Calculated results with some random noise added

Within approximate HSE06, substitutional gallium on the hafnium sublattice next to silicon replacing a hafnium atom in HfZrO4 (Pc) (an ordered alloy) is found to have an energy lowering upon pairing, Ga_Hf(-1) + Si_Hf(0) → Ga_Hf–Si_Hf(-1) of 1.14 eV. Within approximate HSE06, a nearest-neighbor pair of Ca on the Zr site and C substituting for O in monoclinic ZrO2 (remark: the host may rearrange around C_O–Ca_Zr(+1)) is found to have a +1/-1 ionization level above the VBM of 3.61 eV. Within approximate r2SCAN, N_O–V_O pair, q = -1 in polar orthorhombic HfO2 (remark: The program warned of excitonic_instability at the lowest form or on the highest hop, so an electronic state may not be the lowest; At the highest saddle the closed shell isn't the lowest electronic state; If the spin changes on the way, to 2 unpaired electrons, the barrier in HSE06 could be as low as 3.03 eV) is found to have a migration barrier (along [0 0 1]) of 2.96 eV. Migration of interstitial Ar in SiC (F-43m) (3C, charge 0) was studied in approximate r2SCAN, where its diffusion barrier (in all three dimensions) equals 2.16 eV. The Ca_Ga-Fe_Ga pair in β-Ga2O3 was studied in approximate HSE06, where its defect-pair binding energy for Ca_Ga(-1) + Fe_Ga(0) → Ca_Ga–Fe_Ga(-1) equals 0.22 eV. A N_O substitution in bixbyite In2O3 was studied in approximate HSE06, where its 0/-1 thermodynamic level (from VBM) equals 2.11 eV. A H_i interstitial beside a Mg atom occupying a Si site in quartz (SiO2) (P3221) was studied in approximate HSE06 (remark: the host may rearrange around Mg_Si–H_i(+2); the host may rearrange around Mg_Si(+1); a lower state of Mg_Si(+1) may be missing), where its binding energy (positive if they attract) (Fermi level at the valence band's top) equals 1.21 eV. Within approximate HSE06, a nearest-neighbor pair of a N_i interstitial and oxygen replacing a nitrogen atom in wurtzite AlN (remark: the host may rearrange around O_N–N_i(+1)) is found to have an energy released by the reaction O_N(+1) + N_i(0) → O_N–N_i(+1) of 0.01 eV. Within approximate HSE06, a complex of B at a site normally held by Ga and the Mn_Ga substitutional defect at nearest-neighbour separation in wurtzite GaN is found to have a pair binding energy at total charge 0 of 0.23 eV.